Estimated by a model fitted to DFT

La(001) on Zr-ended SrZrO3(010) (orthorhombic perovskite structure)
functional: ML-estimated r²SCAN+rVV10
remark: this method failed a lab check: a work of adhesion's change between two substrates
work of separation: 1.67 J/m^2

Pm-3m YZn(110) on I41/a SrWO4(101)
functional: ML-estimated r²SCAN+rVV10
remark: this method failed a lab check: work of separation
work of separation: 1.22 J/m^2

film of hexagonal YGa2(0001) on rhombohedral YOF(0001)
functional: ML-estimated r²SCAN+rVV10
remark: this method failed a lab check: work of separation
work of separation: 0.83 J/m^2

film of body-centered cubic Nb(110) on orthorhombic HfTe5(021)
functional: ML-estimated r²SCAN+rVV10
work of separation: 2.15 J/m^2

CaZrO3(001) (orthorhombic perovskite type) covered by Ce(111)
functional: ML-estimated r²SCAN+rVV10
remark: this method failed a lab check: a work of adhesion's change between two substrates
work of separation: 1.64 J/m^2

film of orthorhombic Rb2Se3(110) on monoclinic Zn2V2O7(110)
functional: ML-estimated r²SCAN+rVV10
work of separation: 0.64 J/m^2

P42/mnm MgF2(101) on Fm-3m CaTe(100)
functional: ML-estimated r²SCAN+rVV10
work of separation: 0.83 J/m^2

Zr-terminated ZrB2(0001) (aluminium diboride type) covered by Be(0001)
functional: ML-estimated r²SCAN+rVV10
remark: this method has passed no lab check, and failed one on pairs that react
work of separation: 3.95 J/m^2